Estimates, from a fitted model

Columns: ML-estimated E_g [eV]; ML-estimated formation enthalpy [eV per atom]
Cu2NiGeS4: 1.4 -0.44
CsGaSe0.15S2.85: 2.7 -1.0
Ca0.15Zn0.85O: 3.5 -2.0
CeMg3P3: 0.9 -1.1
Ge0.83Sn0.17Sb4Te7: 0.38 -0.16
NaMgP (F-43m): 1.9 -0.77
Y6Cd3SiSe6O8: 2.6 -2.6
Ba2Os1.2Rh0.8O7: 0.31 -2.0